triclinic Li6TeS2 [P-1, no. 2] by ML-r²SCAN -> electronic part of the relative permittivity (ε_el) 4.14
CeNi5In [P63/mmc] by ML-r²SCAN -> estimated energy band gap 0.00 eV
CdTi on amorphous SiO2 by ML-r²SCAN (remark: a learned potential made the glass) -> work per unit area to separate the interface without relaxation 0.51 J m⁻²
Sb0.6Ge0.4O2.3 gate dielectric on 4H-SiC by ML-r2SCAN with hybrid band edges (remark: a learned potential made the glass; this method failed a lab check) -> CBO (barrier for electrons) -0.83 eV
hexagonal NiBr2 [P-6, no. 174] by ML-r2SCAN+U+rVV10 and HSE06 -> total (electronic + ionic) dielectric constant 6.08
monoclinic Mg4TaGeO8 [Cc, no. 9], Fe_Mg center by an ML model of the study of a defect (r2SCAN, against HSE06's band edges) (remark: further charges may be stable) -> defect formation enthalpy at mid-gap E_F under the growth conditions most favourable to the defect 0.65 eV
MgNb2O6(100)/TiNb3O6(10-11) by ML-r2SCAN+rVV10 (remark: this method failed a lab check) -> ideal work of separation 1.79 J m⁻²
interface of ZnSe with Si0.21875Ge0.6875Sn0.09375 (substrate: Si(001)) by ML-HSE06 + SOC (remark: this method failed a lab check) -> ΔE_c (second layer relative to the first layer) -0.08 eV
tetragonal K2Li2TiSe4 [I-42m, no. 121] by ML-r²SCAN -> hole effective mass 1.32 m0
amorphous Si68H23C9 (density 2.160 g/cm³) by ML-r²SCAN (remark: a learned potential made the glass) -> zero-frequency dielectric constant 14.3
orthorhombic ZnAlON [Pmc2_1, no. 26], V_N center by ML-HSE06 (remark: further charges may be stable) -> (+/0) thermodynamic transition level above the valence band edge 3.38 eV
orthorhombic Zn2SiO4 [Fddd, no. 70] by ML-r²SCAN -> formation energy per atom -2.17 eV/atom
orthorhombic BiNd4Te3 [Cmmm, no. 65] by ML-r²SCAN -> shear modulus G 29.8 GPa
cubic NaCdBO3 [P2_13, no. 198] by ML-HSE06 -> formation energy per atom -1.89 eV/atom
1L SnS contacted by NbS2 by ML-r2SCAN+rVV10 -> energy per unit area to separate the interface into unrelaxed slabs 0.49 J m⁻²
interface of In0.5Al0.125Ga0.375As0.125Sb0.875 with In0.875Ga0.125As0.125Sb0.875 (substrate: In0.5Al0.125Ga0.375As0.125Sb0.875(001)) by ML-HSE06 + SOC (remark: this method failed a lab check) -> ΔE_c (second layer relative to the first layer) -0.17 eV
orthorhombic Ti3Ga2MoRh3C3 [Cmmm, no. 65] by ML-r²SCAN -> K_0 223 GPa
tetragonal MnGeO [P4/mmm, no. 123] by ML-r²SCAN -> formation energy per atom -0.95 eV/atom
Ta53Ba47 glass by ML-r²SCAN (remark: a learned potential made the glass; the modulus is about 15% above a fully relaxed glass's) -> Young modulus 25.5 GPa
orthorhombic Ni5CuGa6 [Cmmm, no. 65] by ML-r²SCAN -> plasma frequency ω_p 6.50 eV
amorphous 34.9La2O3–45ZrO2–20.2B2O3 (mol%) by ML-r²SCAN (remark: a learned potential made the glass) -> zero-frequency dielectric constant 20.0
monoclinic Tl2CaNpS4 [P2/m, no. 10] by ML-DD-r2SCANH with spin-orbit coupling -> estimated energy band gap 1.70 eV
MnCo3Al4 [P4/mmm], (100) surface by ML-r²SCAN -> surface energy per unit area 2.37 J m⁻²
orthorhombic Na2AuSb [Cmcm, no. 63], V_Au[0] center, Au-rich growth conditions by ML-r2SCAN+rVV10 -> formation enthalpy 1.27 eV